Neural-network predictions for real and hypothetical materials (not first-principles results)

* La6MgSi2 (P-62m, hexagonal): ML-r2SCAN energy of formation -0.38 eV per atom